Machine-learning estimates, not calculations

crystal	theory	remark	result
P4/mmm NbIr (101)/Pmmn TaNi₃ (100)	estimated r2SCAN+rVV10	-	work of interfacial separation 4.56 J/m^2
I4/mmm WSi₂ (001)/P-3m1 PtSe₂ (0001)	estimated r2SCAN+rVV10	-	work of interfacial separation 0.99 J/m^2
R-3m Pt2Te3(0001) on C2/m NbAs2(20-1)	estimated r2SCAN+rVV10	-	work of interfacial separation 0.68 J/m^2
P-3m1 Co₂AlSi₂ (0001)/Immm Nb₃B₄ (001)	estimated r2SCAN+rVV10	-	work of interfacial separation 4.39 J/m^2
Pm-3m ThRh₃ (111)/I4₁/amd Sn (101)	estimated r2SCAN+rVV10	-	work of interfacial separation 3.13 J/m^2
Im-3m K (111)/P-3m1 TiSe₂ (0001)	estimated r2SCAN+rVV10	-	work of interfacial separation 1.2 J/m^2
Pd (111)/SiO₂ (110) (rutile type)	estimated r2SCAN+rVV10	this method failed a lab check: a work of adhesion's change between two substrates	work of separation (WoS) 0.92 J/m^2
P4/mmm MnIr(112) on Cmc21 Ge2ON2(110)	estimated r2SCAN+rVV10	this method failed a lab check: work of separation	work of interfacial separation 2.32 J/m^2